{"compound": "tetragonal BeAg7Se", "space_group": "I4/mmm, no. 139", "method": "ML-r2SCAN+rVV10", "formation energy [eV per atom]": -0.02}
{"compound": "triclinic Bi2Ac", "space_group": "P-1, no. 2", "method": "ML-r²SCAN", "predicted band gap [eV]": 0.00}
{"compound": "monoclinic GaCs3Te3", "space_group": "P21/c, no. 14", "method": "ML-r2SCAN+rVV10", "electron effective mass [electron masses]": 1.47}
{"compound": "amorphous As17Ge22Si61", "method": "ML-r2SCAN+D3", "remark": "a learned potential made the glass", "predicted gap without tail states [eV]": 1.65}
{"compound": "amorphous Si62Ca31Al7 oxynitride with 17% N", "method": "ML-r2SCAN+rVV10", "remark": "a learned potential made the glass", "Young's modulus [GPa]": 89}
{"compound": "tetragonal Mo4Ca3K4Fr2F24", "space_group": "I41/amd, no. 141", "method": "ML-r2SCAN+U", "shear modulus [GPa]": 21.9}
{"compound": "GaN covered by amorphous Al0.7Ta0.3O1.8", "method": "ML-r2SCAN with hybrid band edges", "remark": "a learned potential made the glass; this method failed a lab check", "electron barrier [eV]": 2.20}
{"compound": "orthorhombic VO5S", "space_group": "Pnma, no. 62", "method": "ML-r2SCAN+U", "remark": "without LO-TO splitting", "highest zone-center phonon [cm⁻¹]": 1254}
{"compound": "orthorhombic PbZr3Li8O11", "space_group": "Pba2, no. 32", "method": "ML-r²SCAN", "formation energy [eV per atom]": -2.68}
{"compound": "monoclinic InYLa2O6", "space_group": "P21/c, no. 14", "system": "at T = 300 K", "method": "ML-r²SCAN", "isotopically pure lattice thermal conductivity [W/(m K)]": 2.91}
{"compound": "orthorhombic BiCaO2I", "space_group": "Cmcm, no. 63", "method": "ML-r²SCAN", "remark": "without LO-TO splitting", "highest zone-center phonon [cm⁻¹]": 546}
{"compound": "tetragonal Al2ZnRh4Ni", "space_group": "P4/mmm, no. 123", "system": "(101) slab", "method": "ML-r²SCAN", "surface energy [J/m²]": 2.49}
{"compound": "Sr3SbAs", "space_group": "P-1", "method": "ML-GW (G0W0 from HSE06)", "predicted band gap [eV]": 1.77}
{"compound": "orthorhombic Zn9Mg3LaCa12Ba4", "space_group": "Pmmm, no. 47", "method": "ML-r²SCAN", "shear modulus [GPa]": 13.9}
{"compound": "Fm-3m PbSe(111) on P-3m1 SnS2(0001)", "method": "ML-r2SCAN+rVV10", "remark": "this method failed a lab check", "work of separation [J/m²]": 0.26}
{"compound": "Ba3Nb2Si2", "space_group": "Immm", "method": "ML-r²SCAN", "remark": "without LO-TO splitting", "highest zone-center phonon [cm⁻¹]": 334}
{"compound": "tetragonal Re2AlTa5GeB2", "space_group": "P-4m2, no. 115", "method": "ML-GGA-PBEsol", "shear modulus [GPa]": 139}
{"compound": "Ac3GaO6", "space_group": "Cmc21", "method": "ML-r2SCANh", "remark": "without LO-TO splitting", "highest zone-center phonon [cm⁻¹]": 624}
{"compound": "trigonal Sb2Te(0001) contact on trirutile-type MgTa2O6(101)", "method": "ML-r2SCAN+rVV10 with HSE06 band edges", "remark": "this method failed a lab check", "electron barrier [eV]": 1.01}
{"compound": "hexagonal FeTiY6O12", "space_group": "P63/mmc, no. 194", "method": "ML-r2SCAN+U, with HSE06's ε∞", "static dielectric constant": 17.3}
{"compound": "orthorhombic HfBaF6", "space_group": "Cmme, no. 67", "method": "ML-HSE", "electronic permittivity": 2.33}
{"compound": "tetragonal Sn4Zn3Rb", "space_group": "P4/mmm, no. 123", "system": "(001) slab", "method": "ML-r²SCAN", "work function [eV]": 2.11}
{"compound": "tetragonal NiGe2", "space_group": "I4/mcm, no. 140", "system": "pair of Ni_Ge and Ge_Ni antisite defects, charge: 0", "method": "ML-r²SCAN", "energy to exchange two nearby atoms [eV]": 1.63}
{"compound": "triclinic Mo5Ba6AsO24", "space_group": "P-1, no. 2", "system": "at T = 300 K", "method": "ML-r²SCAN", "isotopically pure lattice thermal conductivity [W/(m K)]": 0.98}
{"compound": "Cu6BiSb2", "space_group": "P-62m", "method": "ML-r²SCAN", "predicted band gap [eV]": 0.00}
{"compound": "cubic YPt3(100)/rhombohedral CdCN2(11-20)", "method": "ML-r2SCAN+rVV10", "remark": "this method failed a lab check", "work of separation [J/m²]": 1.59}
{"compound": "amorphous SiO2/HfO2 gate stack with 3.6×10¹⁴ cations/cm² in its 50% Gd–50% Sn oxide dipole layer", "method": "ML-r²SCAN", "remark": "a learned potential made the glass; this method failed a lab check; the HfO2 is largely crystalline", "threshold shift [V]": -0.231}
{"compound": "glassy Te-As-Se (30 at.% As and 5 at.% Se, balance Te)", "method": "ML-r2SCAN with HSE06's shift", "remark": "a learned potential made the glass; this method failed a lab check", "predicted Tauc gap [eV]": 0.66}
{"compound": "tetragonal Zn3Au12Cr", "space_group": "P4/mmm, no. 123", "method": "ML-r²SCAN", "bulk modulus [GPa]": 142}
{"compound": "crystalline W3TaC4 on amorphous Al2O3", "method": "ML-r²SCAN", "remark": "a learned potential made the glass", "unrelaxed work of separation [J/m²]": 1.25}
{"compound": "BaMg3Ni4Ge2", "space_group": "R-3m", "method": "ML-r²SCAN", "predicted band gap [eV]": 0.00}
{"compound": "O-terminated diamond(111) contacted by PtGe2", "method": "ML-r2SCAN with HSE06 band edges", "remark": "this method failed a lab check", "electron barrier [eV]": 4.07}